Estimates, from a fitted model

compound | ML-estimated static dielectric constant
B4Ca6Cu3Mn3O18 is 12.4
ErO6TaZr is 24.4
LiCl0.08I0.92 is 15.0
cubic Ba2HoNb0.8As0.2Ce0.018O6.04 (#225) is 32.7
CsSi0.9Ge0.1 is 12.1
BaCdP2Zn is 21.5
SrTi0.31Sn0.69O3 is 29.0
tetragonal Cl4Cs2CuH4O2 (#136) is 5.5
KGaGe2O6 is 8.2
AsLa8O18Pd2Sb is 17.0
O8SnZr3 is 22.2
SrZrB2O6 is 11.6
PbTi0.23Sn0.77O3 is 162
Ba2TbNbCe0.0169Gd0.0011O6.04 is 41.6
F21Pt2Rb4Yb3 is 6.3
Ca4Hf2Mg3O11 is 16.2
Bi7Er3Se6Te9 is 64
Ba2As2O7 is 9.4
Te0.25Zr0.25Hf0.1Ge0.15Sn0.25O2 is 18.2
LaNbO6Sr2 is 32.7
Cu0.8Mn0.2SeO3 is 10.2
B3Ba4NdO10 is 12.3
BaHf2O5 is 19.0
Co5Rh4S17Ti3 is 20.6